{"formula": "Na6MnCl8", "sg": "Fm-3m", "xc": "ML-r2SCAN+U", "average electron effective mass [m_0]": 2.19}
{"formula": "LiLa3SnS7", "sg": "P6_3", "xc": "ML-r2SCAN+rVV10", "average electron effective mass [m_0]": 1.49}
{"formula": "As2CuS3", "sg": "P-1", "xc": "ML-r2SCAN+rVV10", "average electron effective mass [m_0]": 0.98}
{"formula": "Ca2Mg4Ga6O15", "sg": "Ima2", "xc": "ML-HSE06 with spin-orbit coupling where it matters, over all directions", "average electron effective mass [m_0]": 0.36}
{"formula": "C10H4F2", "sg": "P21/c", "xc": "ML-r2SCAN+rVV10", "average electron effective mass [m_0]": 4.0}
{"formula": "Se22H16N2S8", "sg": "C2/m", "xc": "ML-r2SCAN+rVV10", "average electron effective mass [m_0]": 1.30}
{"formula": "ScInSbPdO8", "sg": "P2_1/c", "xc": "ML-DFT-r2SCAN", "average electron effective mass [m_0]": 7.7}
{"formula": "CdY2Se3Br2", "sg": "C2/m", "xc": "ML-r2SCAN+rVV10", "average electron effective mass [m_0]": 0.63}
{"formula": "C12H12At2N2Zn", "sg": "Cc", "xc": "ML-r2SCAN+rVV10", "average electron effective mass [m_0]": 5.3}
{"formula": "K3Sr2NpS6", "sg": "C2/m", "xc": "ML-DFT-r2SCAN", "average electron effective mass [m_0]": 6.6}
{"formula": "LiB2H7", "sg": "P4122", "xc": "ML-DFT-r2SCAN", "average electron effective mass [m_0]": 1.17}
{"formula": "calcium arsenide", "sg": "Pnma", "xc": "ML-r2SCAN+rVV10", "average electron effective mass [m_0]": 0.64}
{"formula": "Cu11As13", "sg": "P6_3cm", "xc": "ML-DFT-r2SCAN", "average electron effective mass [m_0]": 0.33}
{"formula": "Ba3YThIrO9", "sg": "P6_3mc", "xc": "ML-DFT-r2SCAN", "average electron effective mass [m_0]": 8.2}
{"formula": "Sr3PtO2", "sg": "P6", "xc": "ML-r2SCAN+rVV10", "average electron effective mass [m_0]": 0.71}
{"formula": "TlCd3Ni4RhF18", "sg": "P1", "xc": "ML-r2SCAN+U", "average electron effective mass [m_0]": 3.3}